Estimates for ideal, clean interfaces

At the ML-estimated r2SCAN+rVV10 level, cubic C (111) on a SrSb₂O₆ (112̄0) substrate shows a work per unit area to separate the interface into two free surfaces of 0.73 J m-2.